{"compound": "Er7NiLa8O16", "space_group": "R-3m", "method": "ML-DFT (r2SCAN)", "energy of formation [eV/atom]": -3.14}
{"compound": "SrHfP2", "space_group": "R3m", "system": "(0001) surface", "method": "ML-DFT (r2SCAN)", "work function [eV]": 1.93}
{"compound": "orthorhombic MgCdO2", "space_group": "#33", "method": "ML-hybrid DFT (HSE06)", "electronic permittivity": 3.47}
{"compound": "Se6H8AgO4", "space_group": "C2/c", "method": "ML-r2SCAN+rVV10", "bulk modulus [GPa]": 20.2}
{"compound": "R-3m RbErO2(0001) on P6/mmm TaB2(10-12)", "method": "ML-r2SCAN+rVV10", "remark": "this method failed a lab check", "work of separation [J/m²]": 0.48}
{"compound": "monoclinic Rb2Al3I8·H2O", "space_group": "#8", "method": "ML-r2SCAN+rVV10", "remark": "without LO-TO splitting", "top optical phonon [cm-1]": 2617}
{"compound": "non-crystalline Se0.48Sb0.28Ge0.14Ga0.1", "method": "ML-hybrid DFT (HSE06)", "remark": "a learned potential made the glass", "estimated gap without tail states [eV]": 1.70}
{"compound": "tetragonal TaRu (101) on rhombohedral SnSb2Te4 (0001)", "method": "ML-r2SCAN+rVV10", "remark": "this method failed a lab check", "work of separation [J/m²]": 1.75}
{"compound": "tetragonal Y3OZn2", "space_group": "#99", "system": "v_Zn^{0} defect, in the zinc-rich limit", "method": "ML-DFT-PBEsol", "defect formation energy [eV]": 1.39}
{"compound": "Ga4SiO8", "space_group": "C2/m", "system": "Mn on Ga's site", "method": "ML-r2SCAN with HSE06 band edges", "remark": "further charges may be stable", "transition level above valence band (0/-1) [eV]": 3.03}
{"compound": "Nb5MoPdCuB6", "space_group": "Cm", "method": "ML-DFT (r2SCAN)", "bulk modulus [GPa]": 259}
{"compound": "In0.4375Al0.5625As0.625Sb0.375/CdSe on ZnTe(001)", "method": "ML-HSE06+SOC", "remark": "this method failed a lab check", "hole barrier from the first layer into the second [eV]": 0.95}
{"compound": "largely disordered Ni3Zr on top of amorphous ZrO2", "method": "ML-DFT (r2SCAN)", "remark": "a learned potential made the glass", "unrelaxed work of separation [J/m²]": 3.69}
{"compound": "a-Co0.84Si0.16", "method": "ML-DFT (r2SCAN)", "remark": "a learned potential made the glass", "formation energy [eV/atom]": -0.03}
{"compound": "rhombohedral Co3PdSb3S5", "space_group": "#146", "method": "ML-DFT (r2SCAN)", "plasma frequency [eV]": 1.14}
{"compound": "rhombohedral Ba3(BO3)2", "space_group": "#167", "system": "at 300 kelvin", "method": "ML-r2SCAN+rVV10", "isotopically pure lattice thermal conductivity [W/(m K)]": 1.08}
{"compound": "orthorhombic La3BiAs", "space_group": "#62", "method": "ML-r2SCAN+rVV10", "plasma frequency [eV]": 1.45}
{"compound": "amorphous Sn71Nb17Hf8La4 oxide", "method": "ML-DFT (r2SCAN)", "remark": "a learned potential made the glass", "static dielectric constant": 16.3}
{"compound": "monoclinic CuCdGaS3", "space_group": "#8", "system": "Pd_Cd defect", "method": "ML-r2SCAN with HSE06 band edges", "remark": "further charges may be stable", "transition level above valence band (+1/0) [eV]": 0.19}
{"compound": "tetragonal FeRh3Cu2(110) slab", "space_group": "#123", "method": "ML-RPBE", "work function [eV]": 4.73}
{"compound": "Cu with Hg in solid solution (750 K)", "method": "ML-DFT (r2SCAN)", "free energy of segregation to grain boundaries [eV]": -0.52}
{"compound": "amorphous Si85Mg15 oxynitride with 35% N", "method": "ML-DFT (r2SCAN)", "remark": "a learned potential made the glass", "estimated gap with tail states [eV]": 3.55}
{"compound": "orthorhombic NiAl2O4", "space_group": "#74", "method": "ML-HSE06, on the structure from r2SCAN+U", "electronic permittivity": 3.36}
{"compound": "non-crystalline Hf0.54La0.35Pb0.11Ox", "method": "ML-r2SCAN+rVV10", "remark": "a learned potential made the glass", "density [g/cm³]": 8.13}
{"compound": "orthorhombic Ti3GeO8", "space_group": "#21", "system": "Sb_Ge defect, under the most favorable growth conditions for the defect", "method": "ML-r2SCAN with HSE06 band edges", "remark": "further charges may be stable", "formation energy with Fermi level in mid gap [eV]": -1.06}
{"compound": "trigonal V2Mo6Cr(0001) slab", "space_group": "#164", "method": "ML-r2SCAN+rVV10", "surface energy [J/m2]": 3.48}
{"compound": "amorphous Nb0.5Si0.5O1.37N0.59/GaN interface", "method": "ML-r2SCAN with hybrid band edges", "remark": "a learned potential made the glass; this method failed a lab check", "electron barrier [eV]": 0.91}
{"compound": "tetragonal CaMg2Cu(001) slab", "space_group": "#129", "method": "ML-DFT (r2SCAN)", "surface energy [J/m2]": 0.60}
{"compound": "BiZnO2F", "space_group": "P21/m", "method": "ML-r2SCAN and r2SCAN+rVV10", "electronic permittivity": 4.15}
{"compound": "tetragonal BaWO4", "space_group": "#88", "system": "H_i defect, under the most favorable growth conditions for the defect", "method": "ML-r2SCAN with HSE06 band edges", "remark": "further charges may be stable", "formation energy with Fermi level in mid gap [eV]": 1.18}
{"compound": "CdInAsTe", "space_group": "I4/m", "system": "neutral Te vacancy, Te-rich", "method": "ML-r2SCAN+rVV10", "defect formation energy [eV]": 2.39}
{"compound": "tetragonal CaAg3Os2SeF13", "space_group": "#121", "method": "ML-DFT (r2SCAN)", "energy of formation [eV/atom]": -1.89}